Task: estimate the ML-r²SCAN+rVV10 result for Sc4SbAs3 [Pm-3m].
Answer: G 57 GPa

Q: What does ML-DFT (r2SCAN) give for Ni3La/amorphous hafnium oxide, with 4.5 O/nm² at the interface (remark: a learned potential made the glass; this method failed a lab check)?
A: The gate electrode EWF is 3.8 eV.

Task: estimate the ML-r²SCAN+U result for VMo3(PO4)6 [C2/m].
Answer: electron effective mass m* 8 m_e

Q: What does ML-DFT (r2SCAN) give for SnCrCaO6 [P312]?
A: The hole effective mass is 4 m_e.

Task: estimate the ML-r²SCAN and r²SCAN+rVV10 result for BeK2SiS4 [Cmm2].
Answer: static relative permittivity 7

Q: What does ML-DFT (r2SCAN) give for a dilute Mn solute in Ru [P63/mmc]?
A: The E_sol relative to the pure solute element is 0.1 eV.

Q: What does ML-hybrid DFT (HSE06) give for CuLiO2 [P6_3/m]?
A: The estimated electronic band gap is 2.7 eV.

Q: What does ML-r²SCAN+rVV10 give for In2Zn2SeS4 [P-3m1]?
A: The average LTC at room temperature excluding isotope scattering, from r2SCAN Boltzmann transport calculations is 5 W/m-K.

Q: What does ML-DFT (r2SCAN) give for the Gd–Pa exchange defect in PaGdO4 [I4_1/a] (charge: 0)?
A: The formation energy of a close antisite pair is 1.1 eV.

Q: What does ML-hybrid DFT (HSE06) give for the (102) facet of AgLaOSe [P4/nmm] (from the bulk band edges)?
A: The valence band maximum below the vacuum level is 5.0 eV.

Task: estimate the ML-hybrid DFT (HSE06) result for Sc4ZnPbK6S12 [P-1].
Answer: ΔH_f -1.5 eV atom⁻¹

Q: What does ML-HSE06 with spin–orbit coupling give for Zn0.875Mg0.125S/In0.5Al0.375Ga0.125As on AlAs(001) (remark: this method failed a lab check)?
A: The conduction band offset E_c(In0.5Al0.375Ga0.125As) − E_c(Zn0.875Mg0.125S) is -0.2 eV.